Estimated by a model fitted to DFT

We ran ML-estimated HSE06 on the As_Ga-Fe_Ga pair in hexagonal GaN and found that its binding energy with the Fermi level at the conduction band's bottom is 0.28 eV.
When a defect pair of calcium on the hafnium site and an interstitial vanadium atom in monoclinic HfO2 [P21/c] is calculated with estimated HSE, the pairing energy ((Ca_Hf-vanadium_i)^{2-} from Ca_Hf^{2-} + vanadium_i^{0}, positive = bound) is 0.4 eV.
We ran ML-HSE06 on In on Al's site next to Re on Al's site in α-Al2O3 and found that its binding energy of the neutral pair is 0.16 eV.
When La at a site normally held by Ga directly beside B at a site normally held by Ga in beta-Ga2O3 [C2/m] is calculated with ML-HSE06, the energy gain upon B_Ga(0) + La_Ga(0) → B_Ga–La_Ga(0) is 0.55 eV.
We ran ML-HSE06 on a potassium atom at an interstitial site beside germanium in place of one zirconium atom in monoclinic ZrO2 [P21/c] and found that its binding energy (Fermi level at the host's own trapped hole's level) is 0.15 eV.
When a complex of Sn at a site normally held by In and Ta at a site normally held by In at nearest-neighbour separation in zinc-blende InP is calculated with surrogate HSE06, the reaction energy gain for Sn_In(+1) + Ta_In(+1) → Sn_In–Ta_In(+2) is -0.27 eV.
We ran surrogate HSE06 on P on Si's site next to Sb on Si's site in beta-SiC and found that its binding energy of the neutral pair is -0.44 eV.
We ran estimated HSE06 on Hf substituting for O next to a missing Hf atom in HfZrO4 [Pc] (an ordered alloy) and found that its binding energy for Hf_O(+6) + v_Hf(-4) → Hf_O–v_Hf(+2) is 6.23 eV.